Estimates, from a fitted model

For each compound: ML-estimated electron affinity [electronvolts]; ML-estimated elastic modulus [GPa]; ML-estimated enthalpy of formation [eV/atom]; ML-estimated atomic volume Ω [Å³]; ML-estimated fundamental band gap [electron-volts]
CsSe: 1.4 17.1 -1.15 43.9 2.04
Ga0.94Al0.06N: 3.5 278 -0.77 11.46 3.45
CsK$_{1.95}$Na$_{0.05}$Sb (Fm$\bar{3}$m, no. 225): 1.1 18.6 -0.55 40.2 1.08
CsLi$_2$Sb: 1.7 27.6 -0.64 30.4 1.40
SnCuKI$_4$Cl$_3$: 4.5 15.7 -0.90 34.5 1.45
AgNdZr2S6: 4.5 81 -1.71 21.6 1.40
Cu$_{2.95}$Ag$_{0.05}$SbS$_4$: 4.9 69 -0.30 19.70 0.88
Ge0.9956Te0.85Se0.15: 4.3 52 -0.21 26.6 0.63
Ag$_3$Nb$_2$K$_3$S$_8$: 3.2 26.4 -0.97 26.1 2.34
K$_2$SiP$_2$: 1.7 29.6 -0.61 27.0 1.96
AuK: 2.0 24.8 -0.26 30.5 1.78
Sr$_3$KCl$_7$: 1.0 33.1 -2.75 28.6 7.27
Eu$_2$S$_3$: 3.8 85 -2.18 22.3 1.69
LiTe$_3$Cl$_{13}$: 4.0 16.0 -0.84 28.7 3.19
Ru$_{0.98}$Pr$_{0.02}$S$_{1.97}$: 4.5 308 -0.72 14.73 1.37
CaRbAs (P4/nmm, no. 129): 1.6 29.5 -0.99 34.4 1.42